| Crystal | Space group | Method | Transverse sound speed [km/s] |
|---|---|---|---|
| Au1 Sb1 Sn3 | P42 | ML-DFT-r2SCAN | 1.44 |
| Al5 Ca1 Sc4 | P4/mmm | ML-DFT-r2SCAN | 3.64 |